# Machine-learning estimates for possibly hypothetical materials (not simulated directly)

| compound | space group | method | surface energy [J/m²] |
|---|---|---|---|
| Pt7 Te1 (211) | P4/mmm | ML-r²SCAN | 1.11 |